All results below come from a machine-learned surrogate that estimates what the named method would give; none is a calculation or measurement. Some random noise has been added.

Modelling Au on Si's site next to Hf on Si's site in 4H-SiC (P63mc) with ML-HSE06 hybrid DFT, one finds that the E_bind for neutral pair from neutral constituents (energy cost of separating the pair) is 0.5 eV.
For an O monovacancy paired with Zr-site Pd (V(O)–Pd(Zr)) in monoclinic HfZrO4 (Pc, No. 7, an ordered alloy), the pairing energy for neutral defects (positive = bound) at the ML-HSE06 hybrid DFT level of theory is 4.9 eV.
Within the ML-HSE06 hybrid DFT approximation, the Eb (neutral defects, energy released on pairing) for Bi_W–S_Se in 2H-WSe2 (P63/mmc, no. 194) takes the value 0.23 eV.
For Cl on C's site next to Sn on Si's site in 3C-SiC (F-43m), we find the ML-HSE06 hybrid DFT binding energy of the complex (neutral pair from neutral constituents, > 0 is attractive) to be 1.0 eV.
The ML-HSE06 hybrid DFT pairing energy (neutral pair from neutral constituents, energy released on pairing) for a N–Sc defect pair (N_As–Sc_i) in zincblende BAs is 2.1 eV.
Within the ML-HSE06 hybrid DFT approximation, the pair binding energy for an adsorbed N atom as a nearest neighbour of substitutional S on the Se site in MoSe2 monolayer (remark: all defects neutral) takes the value -0.1 eV.
System: the sulfur–fluorine complex (SO–FO) in zircon-type ZrSiO₄; functional: ML-HSE06 hybrid DFT; binding energy (energy released on pairing) for neutral defects: 0.38 eV.
Here the pairing energy (energy cost of separating the pair) for neutral pair from neutral constituents for S_C-Ni_Si in 4H-SiC is given by ML-HSE06 hybrid DFT as 4.3 eV.
